# Surrogate-model predictions for possibly hypothetical materials

| crystal | space group | case | method | remark | result |
|---|---|---|---|---|---|
| amorphous Ga22Se78 | - | - | ML-r²SCAN+D3 | a learned potential made the glass | predicted band gap excluding tail states 1.30 eV |
| TaIrO₃ | No. 63 | - | ML-r2SCAN meta-GGA | - | bulk modulus 258 GPa |
| Al₀.₁₈₇₅Ga₀.₈₁₂₅As/In₀.₃₁₂₅Al₀.₅₆₂₅Ga₀.₁₂₅P heterojunction, coherently strained to (110)-oriented In₀.₂₅Ga₀.₇₅As | - | - | ML-HSE06+SOC | this method failed a lab check | conduction band offset Ec(In₀.₃₁₂₅Al₀.₅₆₂₅Ga₀.₁₂₅P) − Ec(Al₀.₁₈₇₅Ga₀.₈₁₂₅As) 0.21 eV |
| Sr2Mo2O5 | Cmcm | - | ML-r2SCAN meta-GGA | - | predicted electronic band gap 0.08 eV |
| Lu3RhS6 | Fdd2 | - | ML-r²SCAN+rVV10 | - | predicted electronic band gap 1.26 eV |
| Tb4GaSbSe9 | Aea2 | - | ML-r2SCAN meta-GGA | - | effective mass of electrons 1.62 m_0 |
| Hf₅Mg₄MnBi₆ | No. 187 | (10-11) surface plane | ML-r2SCAN meta-GGA | - | surface formation energy 0.68 J/m² |
| amorphous Te59La34B7 oxynitride with 42% N | - | - | ML-r2SCAN meta-GGA | a learned potential made the glass | low-frequency dielectric constant 20.4 |
| Ge₃₈Si₃₅S₂₇ glass | - | - | ML-r²SCAN with HSE06's shift | a learned potential made the glass; this method failed a lab check | predicted optical band gap Eg from the Tauc plot 0.99 eV |
| SrCa7Zr12Te32 | Cm | - | ML-r2SCAN meta-GGA | - | predicted electronic band gap 0.50 eV |
| Zr(0001) in contact with B₂O₃(01−11) | - | - | ML-r²SCAN+rVV10 with HSE06 band edges | - | electron Schottky barrier 3.11 eV |
| 1L-SnS supported on Zn(10-10) | - | - | ML-r²SCAN+rVV10 with HSE06 band edges | this method failed a lab check | electron Schottky barrier 0.94 eV |
| SrSc₄Ag₅ | No. 123 | - | ML-r2SCAN meta-GGA | - | modulus of rigidity 28.8 GPa |
| Rb₂ThCl₈ | No. 12 | Rb vacancy | ML-DD-RSH-CAM | further charges may be stable | trap level Et − Ev (0/1-) 2.28 eV |
| Y₄PdAg₂Ga | No. 166 | (10-11) surface plane | ML-r2SCAN meta-GGA | - | surface formation energy 1.23 J/m² |
| CrMnIr₆ | No. 187 | Cr and Ir on each other's sites, charge: 0 | ML-r2SCAN meta-GGA | - | antisite pair formation energy (nearby sites) 0.11 eV |